Machine-learned estimates follow: all values approximate what the named method would give, and none is a calculation or measurement. Some random noise has been added.

For a system consisting of substitutional Mg on the Si site located at the Si(001)/amorphous Sc0.9Hf0.1O1.55 boundary (remark: an idealized interface; a learned potential made the glass), the ML-predicted r2SCAN best-site segregation energy (interface minus semiconductor interior) is -1.93 eV.
Evaluating the binding energy (cost of moving the two defects far apart, all species neutral) for a pair of adjacent defects in monolayer MoTe2 comprising N on the Mo sublattice and an extra Cr atom on the monolayer with ML-predicted HSE06 gives about 3.0 eV.
Result for InGaAs2 (P-4m2) containing the Pt_i defect and Sn at a site normally held by In as nearest neighbours, ML-predicted HSE06 level, binding energy (separated minus paired, all defects neutral): 0.5 eV.
The ML-predicted HSE06 value of the binding energy (energy released when two neutral defects form a neutral pair) for bulk 2H-MoS2 containing La at a site normally held by Mo and the Cl_S substitutional defect as nearest neighbours is 1.8 eV.
The ML-predicted r2SCAN result for the relaxed work of adhesion of a layer of Cu(111) on a substrate of Si-ended W5Si3(110) (W5Si3 structure) with 3.0 atoms/nm² of Cl sandwiched between them (remark: not checked against measurements) is 0.74 J/m2.
Evaluating the segregation energy (best interface site versus semiconductor bulk, negative values favour pile-up) for interstitial Ru at the plane of contact between Lu5Si3 (relaxed from COD 7222809) and Si(001) (remark: an idealized interface) with ML-predicted r2SCAN gives -3.0 eV.
For the segregation energy (energy change on moving the dopant from inside the semiconductor to its most stable interface site) of one Au atom in an interstitial position where Rh meets Si(001) (remark: an idealized interface), ML-predicted r2SCAN yields about -2.1 eV.
Next is Ag(001)/VC(001) (rock salt structure) with Cr at an areal density of 2.6 nm^-2 between film and substrate (remark: not checked against measurements), where ML-predicted r2SCAN puts the relaxed adhesion energy (work per area to split the interface, minimized over which surface keeps the impurity) at 1.3 J/m2.
Entry for interstitial Cu placed at the Mo-on-SiGe(110) interface (remark: an idealized interface): ML-predicted r2SCAN segregation energy per atom (most stable interface position minus a position inside the semiconductor) = -1.98 eV.
For the Na_i defect trapped by a cluster of three Sb substituted next to a vacancy in Ge (remark: all defects neutral), ML-predicted HSE06 gives the binding energy of the added interstitial as 1.5 eV.
Using ML-predicted r2SCAN+rVV10, we find that the relaxed separation work for CoSi(001) (FeSi structure) coated with Ga(010), with a sheet density of 6.3e14 Cl atoms per cm² at the boundary (remark: this method has passed no lab check, and failed one on pairs that react) is 1.1 J/m2.
The short answer is that the ML-predicted HSE06 attachment energy (one extra neutral interstitial joining a neutral cluster, positive if bound) for the Cu_i defect attached to a cluster of one Zn substituted next to a vacancy in germanium is 2.9 eV.
Evaluating the relaxed adhesion energy (work per area to split the interface, minimized over which surface keeps the impurity) for Pd(111) on S-ended Ti2SC(0001) (211 MAX structure) with Al impurities at 3.2e14 cm⁻² trapped beneath the film (remark: this method has passed no lab check, and failed one on pairs that react) with ML-predicted r2SCAN+rVV10 gives about 2.0 J/m².
Applied to the amorphous Dy0.6Hf0.4O1.7/SiGe3(001) interface with substitutional B (remark: an idealized interface; a learned potential made the glass), ML-predicted r2SCAN gives the best-site segregation energy as -0.1 eV.
